A machine-learned model estimated all of the following values to approximate the stated functional; they are not calculations or measurements. Some random noise has been added.

Turning to the ScGe/Si(110) heterointerface hosting the C interstitial (remark: an idealized interface), the estimated r2SCAN minimum segregation energy (interface minus semiconductor interior, at the most favourable site) amounts to -2.63 eV.
If you need the binding energy (energy released when two neutral defects form a neutral pair) for rutile GeO2 containing interstitial Nb and the S_O substitutional defect as nearest neighbours, estimated HSE06 gives 0.4 eV.
Estimated r2SCAN puts the relaxed separation work (lower of the values for leaving the impurity on the film or on the substrate) for Re(0001)/wurtzite-type AlN(11-20) with Ti at an areal density of 7.5 nm^-2 between film and substrate (remark: not checked against measurements) at about 3.0 J/m2.
Estimated HSE06 | the complex formed when the Pd_i defect joins a dopant-vacancy complex of composition SiV in germanium (remark: all defects neutral) | interstitial-to-cluster binding energy | about 3.5 eV
With the estimated r2SCAN+rVV10 functional, the work of separation (relaxed, with the impurity staying on whichever surface gives the lower energy) for an interface holding B at 0.85 monolayer coverage between Ni(001) and rock salt-type MgO(001) (remark: this method failed a lab check: a work of adhesion's change between two substrates) works out to about 1.6 J/m2.
Note on a pair of adjacent defects in Ge (Fd-3m) comprising a single Au interstitial and substitutional Te on the Ge site: binding energy (neutral pair relative to its separate neutral parts, positive if bound) with estimated HSE06 is about 0.8 eV.
The estimated r2SCAN functional places the dopant segregation energy (best interface site relative to the semiconductor interior, negative if the interface is preferred) for a single F interstitial at the interface of Pt2Si on SiGe(110) (remark: an idealized interface) at about -0.2 eV.
If you need the relaxed work of adhesion for the Sb(0001)/TiSi2(001) (C54 structure) interface after the addition of 1.11 ML of O (remark: this method has passed no lab check, and failed one on pairs that react), estimated r2SCAN+rVV10 gives 0.3 J/m².
The estimated r2SCAN result for the work of separation (relaxed, with the impurity staying on whichever surface gives the lower energy) of a layer of Au(111) on a substrate of Ti-ended PbTiO3(100) (tetragonal perovskite structure) with 9.2e14 atoms/cm² of S sandwiched between them (remark: not checked against measurements) is 0.13 J/m2.
